At the ML-DFT-r2SCAN level, a (001)-oriented surface of monoclinic LiCu<sub>2</sub>O<sub>2</sub>(SO<sub>4</sub>)<sub>2</sub> in C2/m shows an E<sub>surf</sub> of 0.14 J/m^2.